Machine-learning estimates, not calculations

PrAlO3 (01-12) [R-3c]/ZrSe3 (001) [P2_1/m] by ML-estimated r²SCAN+rVV10 -> work of separation per unit area 0.7 J/m²
LaP (100) [Fm-3m]/AgSbF6 (100) [Ia-3] by ML-estimated r²SCAN+rVV10 -> work of separation per unit area 1.4 J/m²